Learned estimates of DFT results for real and hypothetical materials:

MnIr(110) contact to Ag2O(110)
functional: ML-r²SCAN+rVV10 with HSE06 band edges
remark: this method failed a lab check
electron Schottky barrier: 0.1 eV